# ML estimates for known or invented materials (not calculations)

With ML-r2SCAN+U, we obtain for rhombohedral Li$_{4}$FeRuO$_{6}$ (R3m, #160) (300 K) a lattice thermal conductivity κ$_{l}$ in the absence of isotopic disorder of 5.4 W/m-K.

Calculations on a neutral Ti vacancy in tetragonal Ti$_{2}$TcAl (P4/mmm, #123) (Ti-rich) with ML-DFT-r2SCAN yield a formation energy of 2.86 eV.

With ML-r2SCAN+rVV10 with HSE06 band edges, we obtain for BiOI monolayer on a NbN(100) electrode (remark: this method failed a lab check) an n-type Schottky barrier of -0.77 eV.

Calculations on a NiAs/In$_{2}$AsP(001) Schottky contact with ML-DFT-r2SCAN yield an interface energy E$_{int}$ of 0.85 J/m².

With ML-DFT-r2SCAN, we obtain for orthorhombic CsLi$_{3}$Y$_{2}$S$_{5}$ (Cmcm, #63) an electronic contribution to the dielectric constant of 4.52.

Calculations on orthorhombic Ba$_{3}$Ca$_{2}$Sc$_{10}$Te$_{6}$P$_{4}$ (Cmmm, #65) with ML-DFT-r2SCAN yield an intrinsic resistivity at 300 K of 79 uOhm cm.

With ML-r2SCAN with HSE06's shift, we obtain for amorphous Ti69W21B10 oxide (remark: a learned potential made the glass; this method failed a lab check) a predicted optical gap E$_{opt}$ from Tauc extrapolation of 4.00 eV.

With ML-DFT-r2SCAN, we obtain for CsNaThO3 (P21/m) a shear modulus G of 20.8 GPa.

With ML-r2SCAN+rVV10, we obtain for Be2TeSe (Pmma) a bulk modulus B of 65 GPa.

Calculations on the (110) surface of AuGaSiF6 (P-1) with ML-DFT-r2SCAN yield a specific surface energy of 0.25 J/m².

With ML-r2SCAN+rVV10, we obtain for a (100)-oriented orthorhombic CdZnAsP surface (P2$_{1}$2$_{1}$2$_{1}$, #19) a specific surface energy of 0.73 J/m².

With ML-r2SCAN with HSE06 band edges, we obtain for O substituting for P in tetragonal Be$_{2}$GeSiP$_{4}$ (I$\bar{4}$, #82) (remark: further charges may be stable) a transition level ε(1+/0) measured from the VBM of 0.64 eV.